crystal; symmetry; system; functional; remark; result
O8SiSn3; P3221; -; ML-DFT (r2SCAN); -; ε_∞ (r2SCAN) 2.96
crystalline AlTc in contact with HfO2, with 4.5 interfacial O atoms per nm²; -; -; ML-DFT (r2SCAN); "a learned potential made the glass; this method failed a lab check"; metal gate effective work function 4.32 eV
Cs2NaTlCl4; P2/m; -; ML-hybrid DFT (HSE06); -; predicted energy gap 4.59 eV
BaC4FeO8; Cm; T/K = 300; ML-r2SCAN+U; -; isotopically pure κ_ph 1.51 W/m·K
Ga0.375In0.625As–Zn0.3125Mg0.6875Se0.1875Te0.8125 heterointerface, strained to InAs0.5625P0.4375 (001); -; -; ML-HSE06 + SOC; this method failed a lab check; conduction-band edge of Zn0.3125Mg0.6875Se0.1875Te0.8125 above that of In0.625Ga0.375As 1.46 eV
MoSi2Tb2; C2/m; -; ML-DFT (r2SCAN); -; shear modulus 64 GPa
KSbSn; P63mc; -; ML-r2SCAN+rVV10; -; electron effective mass 0.225 m0
β-Ga0.5Al1.5O3–β-Ga1.25Al0.75O3 heterointerface, strained to β-Al0.75In0.25ScO3 (010); -; -; an ML model of a dielectric-dependent hybrid + SOC; this method failed a lab check; valence-band edge of β-Al1.5Ga0.5O3 above that of β-Al0.75Ga1.25O3 -0.17 eV